Q: What does ML-r2SCAN+rVV10 give for C8H16HgMnN12Cl8 (No. 82)?
A: The hole mass is 18.2 m_e.

Task: estimate the ML-r2SCAN result for K4WO2(PO4)2 (No. 137).
Answer: hole mass 21.8 m_e

Task: estimate the ML-r2SCAN+rVV10 result for C16H19P2Sb (No. 2).
Answer: hole mass 6.2 m_e

Task: estimate the ML-r2SCAN result for MgBeSe2 (No. 69).
Answer: hole mass 0.77 m_e

Task: estimate the ML-r2SCAN+rVV10 result for TlSmSe2 (No. 166).
Answer: hole mass 0.281 m_e

Q: What does ML-r2SCAN+rVV10 give for RbCaNbS4 (P21/m)?
A: The hole mass is 1.44 m_e.

Task: estimate the ML-r2SCAN+rVV10 result for Na3LiBi4S8 (No. 15).
Answer: hole mass 0.64 m_e

Q: What does ML-r2SCAN+U give for CaGaF5 (P21/c)?
A: The hole mass is 17.5 m_e.

Task: estimate the ML-r2SCAN+rVV10 result for Hg2Al4GeSiAs8 (No. 6).
Answer: hole mass 0.43 m_e

Q: What does ML-r2SCAN+U+rVV10 give for Cs2CrCl5 (No. 123)?
A: The hole mass is 2.88 m_e.

Q: What does ML-r2SCAN give for NaGdMn2O6 (No. 31)?
A: The hole mass is 3.13 m_e.

Task: estimate the ML-r2SCAN result for La7Tb5Nb4O28 (No. 6).
Answer: hole mass 4.7 m_e